1. PbAl on amorphous Al2O3: ML-r2SCAN (remark: a learned potential made the glass; this method failed a lab check) effective work function 3.85 eV
2. amorphous SiO2-La2O3-TiO2 (22 mol% La2O3 and 4.9 mol% TiO2, balance SiO2): ML-HSE06 (remark: a learned potential made the glass) estimated gap with tail states 5.34 eV